Surrogate-model predictions

When monoclinic BiO2(111) grown on rhombohedral RbDyO2(10-14) is calculated with ML-estimated r²SCAN+rVV10, the work of separation W_sep is 1.58 J/m2.
When P63/mmc Lu(0001) on Pbcn W2C(101) is calculated with ML-estimated r²SCAN+rVV10, the work of separation W_sep is 4.58 J/m2.